Machine-learning estimates for materials that may not exist:

diamond(111) with a ScSi overlayer by ML-r²SCAN with HSE06 band edges (remark: this method failed a lab check) → electron barrier 4.1 eV
F-terminated diamond(111) with a HfMo2 overlayer by ML-r²SCAN with HSE06 band edges (remark: this method failed a lab check) → electron barrier 0.7 eV
HfC on β-Ga2O3(-201) by ML-r²SCAN with HSE06 band edges (remark: this method failed a lab check) → electron barrier -0.3 eV
4H-SiC(000-1) with a MgRh overlayer by ML-r²SCAN with HSE06 band edges (remark: this method failed a lab check) → electron barrier 1.7 eV